Predictions of a model fitted to DFT (not simulated directly).

According to ML-r2SCAN meta-GGA, Sc4BN5 [No. 36] has a calculated density of 3.94 g/cc.
According to ML-r2SCAN meta-GGA, NiCaLi2In2As2S2 [No. 51] has a calculated density of 4.56 g/cc.